Estimated by a model fitted to DFT

| Compound | Method | Separation work [J/m^2] |
|---|---|---|
| ZrB12 (111)/TiTe2 (0001) interface | ML-estimated r2SCAN+rVV10 | 0.6 |